Estimates, from a fitted model

Columns: ML-estimated shear modulus G [GPa]; ML-estimated enthalpy of formation from the elements [eV atom⁻¹]; ML-estimated thermal conductivity [W/(cm K)]; ML-estimated Young's modulus [GPa]; ML-estimated melting point T_m [kelvin]
Ba0.92Ni4Sb8.12Sn3.88, 43.0 -0.32 0.14 109 1100
Cd1 Cu1 In1 S3, 21.8 -0.66 0.022 59 1300
rhombohedral Mo9 O11 Rb2 (R-3c, No. 167), 47.5 -1.71 0.035 120 1600
Ta0.1Nb0.9C, 206 -0.73 0.50 483 3700
Pd1 Ru1 Zr1, 68 -0.59 0.15 191 1800
Ni3 Sc1, 66 -0.43 0.27 182 1600
Cd1 F3 Li1, 29.7 -2.69 0.026 75 1100
GdCoS0.4452O2.5228, 54 -2.50 0.026 141 1700
ZrNi0.748Pt0.187, 43.2 -0.62 0.14 122 1600
In1 La5 Si2, 28.0 -0.65 0.011 72 1500
C1 Ru1 Ta2, 135 -0.53 0.33 339 2600
Fe2SnC, 61 0.05 0.11 162 1400
Ca1 Sb1, 23.3 -1.03 0.021 58 1500
Cu1 Ga2 Gd2 O7, 62 -2.69 0.035 165 1800
TiB1.9109Al0.0591, 247 -1.06 0.9 545 3300
B1 Na1 O6 Si2, 56 -2.94 0.033 133 1400
Mn1 Zr1, 49.6 -0.22 0.15 129 1600
Ba1 P4 Pt2, 35.2 -0.85 0.047 95 1500
Ge3 Ir2 S16 Zn7, 30.1 -0.72 0.018 79 1400
O28 P3 Sr3 V7, 36.9 -2.65 0.022 96 1300
Sb0.3As0.7, 29.1 -0.04 0.066 73 900
Ir3Ge2, 84 -0.26 0.09 223 1600
La0.92Ca0.08Al3, 43.3 -0.45 0.21 108 1500
SrNi5, 56 -0.09 0.36 148 1500